Estimated by a model fitted to DFT

crystal, case, method, pair binding energy for Ba_{Zr}⁰ + Sr_{Zr}²⁻ ⇌ (Ba_{Zr}–Sr_{Zr})²⁻ (positive means attraction) [eV]
monoclinic zirconium dioxide, (Ba_{Zr}–Sr_{Zr}) defect complex, ML-HSE06, 0.93